ML estimates for possibly hypothetical materials (not calculations):

* orthorhombic KHTe [Pbca, No. 61], (010) slab: ML-r2SCAN+rVV10 surface energy 0.21 J/m2